Rough figures, taken from calculations and perturbed at random

Y on Ca's site next to interstitial F in CaF2 in Fm-3m was studied in approximate HSE06, where its association energy (Y_Ca (q = +1) + F_i (q = 0) → (Y_Ca-F_i) (q = +1), isolated defects minus complex) equals 0.1 eV.
Within approximate HSE06, the F_O–Mg_Si complex in quartz (SiO2) in P3221, no. 154 (remark: the host may rearrange around F_O(0); the host may rearrange around Mg_Si(0)) is found to have an association energy (neutral defects, isolated defects minus complex) of 6.78 eV.
The Cd_In–N_P complex in InP was studied in approximate HSE06, where its association energy (Fermi energy at mid-gap, isolated defects minus complex) equals 0.17 eV.
The C_O–Ga_Hf complex in monoclinic HfZrO4 in Pc, no. 7 (modeled as an ordered alloy) was studied in approximate HSE06, where its association energy (neutral defects, isolated defects minus complex) equals 3.75 eV.
Ge on Al's site next to O on N's site in wurtzite AlN in P63mc was studied in approximate HSE06, where its association energy (Ge_Al (q = -1) + O_N (q = +1) → (Ge_Al-O_N) (q = 0), isolated defects minus complex) equals 2.53 eV.
Within approximate HSE06, the Si_Ga–Zn_Ga complex in GaN is found to have an association energy (Si_Ga (q = +1) + Zn_Ga (q = -1) → (Si_Ga-Zn_Ga) (q = 0), isolated defects minus complex) of 0.69 eV.
The La_Hf–Sn_Hf complex in monoclinic HfO2 was studied in approximate HSE06, where its association energy (La_Hf (q = 0) + Sn_Hf (q = 0) → (La_Hf-Sn_Hf) (q = 0), isolated defects minus complex) equals 0.31 eV.
The C_Si–P_Si complex in zinc-blende SiGe (modeled as an ordered alloy) was studied in approximate HSE06 (remark: C_Si–P_Si(+1) can rearrange into a lower defect; C_Si(0) can rearrange into a lower defect; P_Si(+1) can rearrange into a lower defect), where its association energy (neutral defects, isolated defects minus complex) equals 0.37 eV.
The V_O–V_Zn complex in monoclinic InGaZnO4 in P2/m, no. 10 (modeled as an ordered alloy) was studied in approximate HSE06 (remark: the host may rearrange around v_Zn(0)), where its association energy (V_O (q = +2) + V_Zn (q = 0) → (V_O-V_Zn) (q = +2), isolated defects minus complex) equals -0.02 eV.
Within approximate HSE06, the Ti_Zr–V_O complex in monoclinic ZrO2 in P21/c, no. 14 is found to have an association energy (Ti_Zr (q = -1) + V_O (q = +1) → (Ti_Zr-V_O) (q = 0), isolated defects minus complex) of 0.69 eV.
The O_C–S_C complex in diamond (C) was studied in approximate HSE06, where its association energy (O_C (q = 0) + S_C (q = +1) → (O_C-S_C) (q = +1), isolated defects minus complex) equals 4.04 eV.
Within approximate HSE06, the Ti_Hf–V_O complex in tetragonal HfSiO4 in I41/amd, no. 141 is found to have an association energy (Ti_Hf (q = -2) + V_O (q = 0) → (Ti_Hf-V_O) (q = -2), isolated defects minus complex) of 0.38 eV.
The B_Si–C_Si complex in 4H-SiC was studied in approximate HSE06, where its association energy (B_Si (q = 0) + C_Si (q = 0) + h⁺ → (B_Si-C_Si) (q = +1), isolated defects minus complex) equals 1.03 eV.
Zn on Ga's site next to interstitial H in CuAu-I ordered InGaAs2 in P-4m2 (an ordered alloy) was studied in approximate HSE06, where its association energy (Fermi energy at the valence band edge, isolated defects minus complex) equals 0.81 eV.
Within approximate HSE06, the Ga_Al–La_Al complex in alpha-Al2O3 in R-3c, no. 167 is found to have an association energy (Fermi energy at mid-gap, isolated defects minus complex) of -0.42 eV.
The B_Be–F_O complex in wurtzite BeO in P63mc, no. 186 was studied in approximate HSE06 (remark: B_Be–F_O can rearrange into a lower defect), where its association energy (neutral defects, isolated defects minus complex) equals 3.15 eV.